compound & space group & system & functional & remark & result \\
\hline
Si(OH3)2Cl4·2NH3 & Cmce & - & ML-r²SCAN+rVV10 & - & mean electron effective mass 0.6 m_e \\
Rb4SnGeZn2 & I-4 & - & ML-DFT-HSE06 & - & predicted band gap 0.8 eV \\
BePb2W6O14 & R-3 & (11-20) surface, from the bulk band edges & ML-DFT-r2SCAN & - & ionization energy 5.3 eV \\
amorphous Zn59Ge41 oxide & - & - & ML-r²SCAN+rVV10 & a learned potential made the glass & density 5.0 g/cm³ \\
iron-boron-phosphorus metallic glass (64 at.% Fe, 31 at.% B and 5 at.% P) & - & - & ML-DFT-r2SCAN & a learned potential made the glass & formation energy 0.0 eV/atom \\
ordered Cd0.25Zn0.75S & P-43m & - & ML-DFT-r2SCAN & - & mean lattice thermal conductivity with one isotope of each element at 300 K by the Boltzmann equation in r2SCAN 16 W/(m K) \\
titanium disulfide/single-layer lead iodide junction & - & - & ML-r²SCAN+rVV10 with HSE06 band edges & this method failed a lab check & electron barrier 1.7 eV \\
scheelite-type calcium tungstate (001)/titanium aluminide (101) interface & - & - & ML-r²SCAN+rVV10 & this method failed a lab check & work of separation 1.4 J/m² \\
BaO & P42/mnm & Ba_i diffusion, ion charge: 2, path: the easiest & ML-r²SCAN on a learned potential's paths & - & migration barrier 0.3 eV \\
ZnHf4N3 & P63/mmc & - & ML-r²SCAN, quasi-harmonic to first order & - & mean linear thermal expansion at 300 K by r2SCAN 8 10⁻⁶/K \\
nickel-germanium-arsenic metallic glass (66 at.% Ni, 18 at.% Ge and 16 at.% As) & - & - & ML-r²SCAN+rVV10 & a learned potential made the glass & density 8.1 g/cm³ \\
amorphous Zr-doped Al2O3 (6 cation % Zr) & - & - & ML-r²SCAN+rVV10 & a learned potential made the glass & Young's modulus 162 GPa \\
AsHf15Ti16Al16 & P-3m1 & - & ML-DFT-r2SCAN & - & formation energy -0.4 eV/atom \\
interface of Ge0.5Si0.5 with GaSb0.125As0.875 (substrate: GaAs(001)) & - & - & ML-HSE06 + spin-orbit coupling & this method failed a lab check & electron barrier from the first layer into the second 0.2 eV \\
SrZn2Sb2 & P-3m1 & - & ML-DFT-r2SCAN & - & predicted band gap 0.0 eV \\
amorphous Co84Zn9Al7 oxide & - & - & ML-r²SCAN with HSE06's shift & a learned potential made the glass; this method failed a lab check & predicted Tauc gap 3.7 eV \\